* Zr2SnC(11-24) slab (P6_3/mmc): ML-r²SCAN+rVV10 work function 3.55 eV
* CaPtO3 (I4mm): ML-r²SCAN shear modulus 57 GPa
* Y2ThSiON4(111) slab (Fmm2): ML-r²SCAN ionization energy 4.33 eV
* WSe2S (P21/m), (100) surface: ML-RPBE adsorption energy of H by RPBE 0.56 eV